Output of a DFT surrogate for known or invented materials

Crystal  Symmetry  Method  Shear modulus [GPa]
triclinic HgIn3Te4Y4  P1  ML-r²SCAN  27.5
Zr5Si  P-62m  ML-r²SCAN  43.3
monoclinic F3HgK2  Cc  ML-r²SCAN  11.1
monoclinic BiHO6Se2  Cc  ML-r²SCAN+rVV10  18.0
orthorhombic Al3LiSb2Te2  Pmn21  ML-r²SCAN+rVV10  20.6
Y3AlTlGa9SiO22  P21/c  ML-r²SCAN+rVV10  46.9
orthorhombic Ba6Ge8Si10Th3Zr3  Pmc21  ML-r²SCAN  41.1
tetragonal Hf13N7O3Si  P42/mmc  ML-r²SCAN  106
triclinic BiO5Pt2Rb  P-1  ML-r²SCAN  24.0
orthorhombic B4HfTa3  Pmm2  ML-r²SCAN  219
Au5Re24  I-43m  ML-r²SCAN  111
orthorhombic F10Sr3Zr  Cmcm  ML-r²SCAN  35.0
monoclinic Cd2Cl2Sb  P21/c  ML-r²SCAN+rVV10  12.3
orthorhombic Al20Gd11O48Y  F222  ML-r²SCAN  110
trigonal FeOs2SmZn  P-3m1  ML-r²SCAN  51
tetragonal In4Mg2Sr  I4/mmm  ML-r²SCAN  17.3
orthorhombic H6O2S4W4  Cmcm  ML-r²SCAN+rVV10  29.7
trigonal N9ScTi11  P31m  ML-GGA-PBEsol  150
orthorhombic Ca3S5Ti  Ima2  ML-r²SCAN+rVV10  31.5
rhombohedral CaS8Ti4  R-3m  ML-r²SCAN  33.7
orthorhombic Ba2CaRh  Cmcm  ML-LDA  9.5
orthorhombic Ba3S5Si  Pnma  ML-r²SCAN  23.1
MgSiF6  P312  ML-r²SCAN  53
orthorhombic Ca3Lu2Pt3Zn  Amm2  ML-r²SCAN  28.0